Output of a DFT surrogate (not simulated directly)

crystal	functional	remark	ideal work of separation [J/m^2]
Fm-3m KBr(100) on I41/a SrZnF4(001)	ML-r²SCAN+rVV10	this method failed a lab check	0.49